| Compound | Symmetry | Functional | Result |
|---|---|---|---|
| (110)-oriented pyrite-type ruthenium(IV) oxide surface | - | an ML model of the study of adsorption in HSE06 (starting from r²SCAN's structures) | adsorption energy of H by HSE06 -0.99 eV |
| (010)-oriented orthorhombic Ga3Ni4Tm2 surface | Cmce | ML-BEEF-vdW, on RPBE's structures | adsorption energy of O by BEEF-vdW -1.89 eV |
| (331)-oriented cubic SnTaRu2 surface | Fm-3m | an ML model of the study of adsorption in HSE06 (starting from r²SCAN's structures) | adsorption energy of O by HSE06 -1.10 eV |
| (10-10)-oriented trigonal Zn6RhSr2 surface | P-3m1 | an ML model of the study of adsorption in HSE06 (starting from r²SCAN+rVV10's structures) | adsorption energy of O by HSE06 -0.79 eV |